# ML estimates for possibly hypothetical materials (not calculations)

Sr3Si2SnAs3P3 (space group Pnnm)
functional: ML-r²SCAN+rVV10
remark: without LO-TO splitting
highest Γ-point phonon frequency: 475 1/cm